Values estimated by a neural network for known or invented materials (not calculations):

ML-r²SCAN predicts that Be3Mn4HfLaP5 (space group P1, No. 1) has an ω_p of 1.29 eV.